Machine-learning estimates, not calculations

| Compound | Theory | Remark | Result |
|---|---|---|---|
| Im-3m Mo(100) on Fm-3m NaF(100) | ML-predicted r²SCAN+rVV10 | this method failed a lab check: work of separation | work of separation (WoS) 1.39 J/m^2 |
| F-43m CuCl(110) on P2/c NiWO4(120) | ML-predicted r²SCAN+rVV10 | - | work of separation (WoS) 0.42 J/m^2 |
| film of hexagonal ZrTe(10-10) on rhombohedral CuRhO2(01-12) | ML-predicted r²SCAN+rVV10 | this method failed a lab check: work of separation | work of separation (WoS) 0.82 J/m^2 |
| film of cubic Ta(110) on cubic RbCl(110) | ML-predicted r²SCAN+rVV10 | this method failed a lab check: work of separation | work of separation (WoS) 0.48 J/m^2 |
| film of orthorhombic Nb2C(201) on tetragonal PtS(110) | ML-predicted r²SCAN+rVV10 | this method failed a lab check: work of separation | work of separation (WoS) 3.48 J/m^2 |
| Fddd TiSi2(010) on R-3m RbLaS2(0001) | ML-predicted r²SCAN+rVV10 | this method failed a lab check: work of separation | work of separation (WoS) 0.33 J/m^2 |
| film of tetragonal NbGa3(101) on orthorhombic TiGe2(010) | ML-predicted r²SCAN+rVV10 | - | work of separation (WoS) 2.6 J/m^2 |
| Sr-ended SrSnO3(010) (orthorhombic perovskite type)/Ba(110) interface | ML-predicted r²SCAN+rVV10 | this method failed a lab check: a work of adhesion's change between two substrates | interfacial cleavage energy 1.07 J/m^2 |